Compound  Space group  Functional  Work function [eV]
Mg₇Fe₁₆Bi (112) surface  P4mm, tetragonal  ML-r2SCAN  3.8